Estimates for ideal, clean interfaces

crystal	theory	work of separation per unit area [J m-2]
hexagonal Hf₅Al₃N(0001) on trigonal HfTe₂(0001)	estimated r2SCAN+rVV10	1.33
tetragonal CuMnAs(001) on rhombohedral SrSn₂As₂(0001)	estimated r2SCAN+rVV10	1.4